Machine-learning estimates, not calculations

Formula; Theory; Remark; Reversible work per unit area to separate the interface into two free surfaces [J/m^2]
nickel(001) coating on B-terminated ditungsten boride (001) (CuAl2 structure); ML-estimated r2SCAN+rVV10; this method has passed no lab check, and failed one on pairs that react; 4.5